Compound	Symmetry	Theory	Remark	Result
Ca2NbSiRhO8	Cmm2	ML-r2SCAN	-	estimated band gap Eg 1.50 eV
LaPr₂TmO₆	#10	ML-HSE06	-	ion-clamped dielectric constant 4.02
In0.6875Al0.3125As0.875Sb0.125/Al0.125Ga0.875Sb on InAs(001)	-	ML-HSE06 + SOC	this method failed a lab check	conduction band lineup (Al₀.₁₂₅Ga₀.₈₇₅Sb measured from In₀.₆₈₇₅Al₀.₃₁₂₅As₀.₈₇₅Sb₀.₁₂₅) 0.63 eV
Zn₂ZrO₄	#91	ML-r2SCAN	-	ion-clamped dielectric constant 4.24
CaSc₂Si₂	#65	ML-r2SCAN	-	estimated band gap Eg 0.00 eV
Ag₈MnGa₇Te₁₆	#82	ML-HSEsol	-	estimated band gap Eg 0.00 eV
amorphous Si57Al32Sr11 oxynitride with 8% N	-	ML-HSE06	a learned potential made the glass	estimated bandgap with tail states 4.91 eV
(401̄)-oriented Bi₃S₄Cl surface	#12	ML-r2SCAN	-	surface energy σ 0.19 J/m^2